Surrogate-model predictions

Task: estimate the ML-estimated HSE06 result for a nearest-neighbor pair of an extra, interstitial carbon atom and interstitial beryllium in polar orthorhombic HfO2.
Answer: binding energy (positive if they attract) (Be_i(+2) + C_i(-2) → Be_i–C_i(0)) 2.02 eV